In place of calculations or measurements, all entries below give a machine-learned model's estimate of what the named method would yield. Some random noise has been added.

Entry for the Ir(001)/LiYF4(112) stack with P at a coverage of 1/2 ML between the layers (remark: this method failed a lab check: a work of adhesion's change between two substrates): surrogate r2SCAN+rVV10 relaxed adhesion energy (work per area to split the interface, minimized over which surface keeps the impurity) = 0.2 J m⁻².
For a system consisting of the Li(110)/N-terminated Ta2N(-12-11) junction incorporating 0.67 ML of O (remark: this method has passed no lab check, and failed one on pairs that react), the surrogate r2SCAN+rVV10 relaxed adhesion energy (work per area to split the interface, minimized over which surface keeps the impurity) is 2.24 J m⁻².
Note on a film of CoAl(110) on V-terminated VB2(0001) with 4.7 atoms of H per square nanometre at the interface (remark: this method has passed no lab check, and failed one on pairs that react): work of separation after relaxation with surrogate r2SCAN+rVV10 is 4.17 J m⁻².
Question: For the Mo(110)/C-terminated W2C(110) interface after the addition of B impurities at 6.3e14 cm⁻² (remark: not checked against measurements), what is the relaxed film-substrate work of separation in surrogate DFT-r2SCAN? Answer: 3.5 J m⁻².
In the case of the Pt(001)/Li2O(110) interface after the addition of 1.2e15 O atoms per square centimetre (remark: this method failed a lab check: a work of adhesion's change between two substrates), the relaxed work of separation (impurity left on the energetically preferred surface) from surrogate r2SCAN+rVV10 is 1.6 J m⁻².
The surrogate r2SCAN+rVV10 result for the relaxed work of separation (impurity left on the energetically preferred surface) of the Pt(001)/La2SiO5(100) boundary decorated with 7.6e14 atoms/cm² of Mg (remark: this method failed a lab check: a work of adhesion's change between two substrates) is about 2.0 J m⁻².
For an interface holding B at 8.6 atoms per nm² between Na(110) and TaN-terminated ε-TaN-structured TaN(0001) (remark: this method has passed no lab check, and failed one on pairs that react), surrogate r2SCAN+rVV10 gives the relaxed separation work (lower of the values for leaving the impurity on the film or on the substrate) as about 1.4 J m⁻².
Result for TiN(001) on NbB(010) with F at a dose of 9.6e14 cm^-2 between them (remark: this method has passed no lab check, and failed one on pairs that react), surrogate r2SCAN+rVV10 level, relaxed separation work (lower of the values for leaving the impurity on the film or on the substrate): 1.47 J m⁻².
Turning to Pt(001) deposited over an amount of Mn equivalent to 0.69 ML on RuO2(110) (remark: this method has passed no lab check, and failed one on pairs that react), the surrogate r2SCAN+rVV10 relaxed work of adhesion amounts to 3.95 J m⁻².
For the interface between Ni(111) and polar orthorhombic hafnia-structured ZrO2(100) containing 7.8 atoms of F per square nanometre (remark: this method failed a lab check: a work of adhesion's change between two substrates), the interfacial work of separation (both surfaces relaxed, impurity retained by the one that binds it more strongly) at the surrogate r2SCAN+rVV10 level of theory is 1.8 J m⁻².
As for Tl(0001) deposited over B at a dose of 8.1e14 cm^-2 on TaSi2(10-11) (remark: not checked against measurements), the relaxed work of separation with surrogate DFT-r2SCAN comes out at 0.93 J m⁻².
Checked the surrogate DFT-r2SCAN relaxed separation work for the interface between Sb(0001) and TaN-terminated ε-TaN-structured TaN(11-21) containing 2.00 ML of Cl (remark: not checked against measurements) and got about 0.4 J m⁻².
Estimated relaxed separation energy per unit area for Pd(111) on PdCoO2(01-12) with H at 3/4 monolayer coverage trapped beneath the film (remark: this method has passed no lab check, and failed one on pairs that react) (surrogate r2SCAN+rVV10): 1.4 J m⁻².
